Formula; Theory; Dens. [g/cm3]
melt-quenched amorphous Ge₀.₆Ti₀.₃₄Mg₀.₀₆O₁.₉₄; an ML model of a learned potential; 3.61
a-GaAsTeSe (atomic ratio Ga:As:Te:Se = 18:7:18:57); an ML model of a learned potential; 4.74
amorphous Si57Al34Y9 oxynitride with 22% N; an ML model of a learned potential; 2.91
amorphous Si83Sr17 oxynitride with 17% N; an ML model of a learned potential; 2.81
melt-quenched amorphous Si₀.₆₈Al₀.₂₇Y₀.₀₅O₁.₈₄; an ML model of a learned potential; 2.44
melt-quenched amorphous tantalum silicon titanium oxynitride (Si/(Ta+Si+Ti) = 0.41, Ti/(Ta+Si+Ti) = 0.13, N/(N+O) = 0.15); an ML model of a learned potential; 4.85
melt-quenched amorphous Ti₀.₄₆Si₀.₃₇Y₀.₁₇O₁.₉₁₅; an ML model of a learned potential; 3.63
melt-quenched amorphous Si₀.₆₈Al₀.₂₆Ti₀.₀₆O₁.₈₇; an ML model of a learned potential; 2.31
melt-quenched amorphous Si₀.₆₈Y₀.₃₂O₁.₈₄; an ML model of a learned potential; 3.17
melt-quenched amorphous silicon lanthanum yttrium tantalum oxynitride (La/(Si+La+Y+Ta) = 0.13, Y/(Si+La+Y+Ta) = 0.07, Ta/(Si+La+Y+Ta) = 0.04, N/(N+O) = 0.37); an ML model of a learned potential; 3.69
melt-quenched amorphous Si₀.₂₃Sb₀.₁₂Se₀.₄₇S₀.₁₈; an ML model of a learned potential; 3.32
melt-quenched amorphous Si₀.₀₆As₀.₈₉Sb₀.₀₅; an ML model of a learned potential; 4.56